According to ML-r2SCAN, the In₅Ga₅Sn (303̄1) surface in P6̄m2, #187 has a work function Φ of 4.07 eV.
At the ML-r2SCAN level, the Zr₆Ga₃Si (122) surface in Amm2, #38 shows a work function Φ of 3.92 eV.
According to ML-vdW-DF3-opt2, the (102) surface of TlCuS2 in I-42d has a work function Φ of 5.27 eV.
According to ML-r2SCAN, the Ho₃CBi (310) surface in Pm3̄m, #221 has a work function Φ of 2.99 eV.